Estimated by a model fitted to DFT

With ML-r2SCAN+rVV10, we obtain for cubic PtP2(110) on a cubic ZnAl2O4(110) substrate a work of separation of 1.5 J/m². With ML-r2SCAN+rVV10, we obtain for hexagonal TaB2(10-12) on a CsCl-type YbPd(110) substrate a work of separation of 2.8 J/m². Calculations on R-3c InF3(01-12) on I-42m Zr3GeO8(101) with ML-r2SCAN+rVV10 yield a work of separation of 1.6 J/m². With ML-r2SCAN+rVV10, we obtain for Sb(0001) in contact with Si-terminated Mo3Si(110) (A15 structure) (remark: this method has passed no lab check, and failed one on pairs that react) a work of separation of 1.1 J/m². Calculations on hexagonal YB2(10-11) on a cubic CaF2(110) substrate with ML-r2SCAN+rVV10 (remark: this method failed a lab check: work of separation) yield a work of separation of 1 J/m². With ML-r2SCAN+rVV10, we obtain for Aea2 Si2CN4(100) on P4/nmm BaHBr(001) a work of separation of 0.6 J/m². With ML-r2SCAN+rVV10, we obtain for hexagonal Sr(10-11) on a TaN(10-10) [P-6m2] substrate a work of separation of 2 J/m². Calculations on P-6m2 InSe(0001) on P63/mmc YSF(0001) with ML-r2SCAN+rVV10 yield a work of separation of 0.3 J/m². Calculations on hexagonal Ti3Se4(10-10) on a perovskite GdScO3(110) substrate with ML-r2SCAN+rVV10 (remark: this method failed a lab check: work of separation) yield a work of separation of 1.6 J/m². With ML-r2SCAN+rVV10, we obtain for R-3c Zr3O(0001) on Pmmn Cu3Al(001) a work of separation of 3.7 J/m². Calculations on I41/amd WB(001) on P42/mnm MoO2(001) with ML-r2SCAN+rVV10 yield a work of separation of 2.1 J/m². Calculations on Pb(001) in contact with BaSO4(100) (baryte structure) with ML-r2SCAN+rVV10 (remark: this method failed a lab check: a work of adhesion's change between two substrates) yield a work of separation of 0.4 J/m². With ML-r2SCAN+rVV10, we obtain for cubic Laves phase NdPt2(110) on a L12 VIr3(110) substrate a work of separation of 4.5 J/m². Calculations on cubic V3Ge(100) on a tetragonal Nb3Si2(100) substrate with ML-r2SCAN+rVV10 yield a work of separation of 4.5 J/m². With ML-r2SCAN+rVV10, we obtain for cubic Laves phase ZrW2(110) on a cubic LaNi2(100) substrate a work of separation of 4 J/m². With ML-r2SCAN+rVV10, we obtain for Fm-3m Pt(111) on Fm-3m Al(110) a work of separation of 4.6 J/m². With ML-r2SCAN+rVV10, we obtain for Fm-3m LaBi(100) on F-43m BAs(100) (remark: this method failed a lab check: work of separation) a work of separation of 1.4 J/m². With ML-r2SCAN+rVV10, we obtain for rhombohedral Ti2O3(0001) on a cubic YZn(110) substrate a work of separation of 2.1 J/m². With ML-r2SCAN+rVV10, we obtain for hexagonal BeO(11-20) on a cubic GeTe(111) substrate a work of separation of 0.3 J/m². With ML-r2SCAN+rVV10, we obtain for P4/mmm FePd(001) on P63mc MoN(10-10) a work of separation of 4.6 J/m². With ML-r2SCAN+rVV10, we obtain for cubic Ti2C(111) on a hexagonal Dy(0001) substrate a work of separation of 3.3 J/m². With ML-r2SCAN+rVV10, we obtain for orthorhombic SrZrO3(010) on a cubic BaS(100) substrate a work of separation of 0.7 J/m². With ML-r2SCAN+rVV10, we obtain for CsCl-type YbIn(110) on a cubic Laves phase NdPt2(110) substrate a work of separation of 2.9 J/m². Calculations on cubic NbN(100) on a cubic ScPd3(100) substrate with ML-r2SCAN+rVV10 yield a work of separation of 2.4 J/m². Calculations on orthorhombic InOF(101) on a tetragonal PrOI(001) substrate with ML-r2SCAN+rVV10 yield a work of separation of 0.4 J/m². Calculations on perovskite GdGaO3(001) on a cubic SrTiO3(110) substrate with ML-r2SCAN+rVV10 yield a work of separation of 3.1 J/m². With ML-r2SCAN+rVV10, we obtain for Cmcm Nb2B3(010) on P-4m2 HgCdTe2(100) [zincblende (110)] (remark: this method failed a lab check: work of separation) a work of separation of 2.2 J/m². Calculations on hexagonal Hf(0001) on a PbFCl-type LaSF(001) substrate with ML-r2SCAN+rVV10 (remark: this method failed a lab check: work of separation) yield a work of separation of 2.1 J/m². Calculations on orthorhombic Ti6Ge5(011) on a tetragonal NbAs(101) substrate with ML-r2SCAN+rVV10 yield a work of separation of 2.9 J/m². With ML-r2SCAN+rVV10, we obtain for delafossite PtCoO2(11-20) on an orthorhombic Nb2B3(010) substrate a work of separation of 3.9 J/m². With ML-r2SCAN+rVV10, we obtain for AgMg(110) in contact with BaO(001) (rock salt structure) (remark: this method failed a lab check: a work of adhesion's change between two substrates) a work of separation of 0.8 J/m². With ML-r2SCAN+rVV10, we obtain for C2/m CuAl(10-1) on R-3m TlErS2(0001) (remark: this method failed a lab check: work of separation) a work of separation of 0.6 J/m².